Machine-learning estimates, not calculations

Within ML-estimated HSE06, the Cr_i-O_i complex in 4H-carborundum in P63mc, no. 186 is found to have a pairing energy (p-type limit, EF = Ev, energy released on pairing) of 1.02 eV.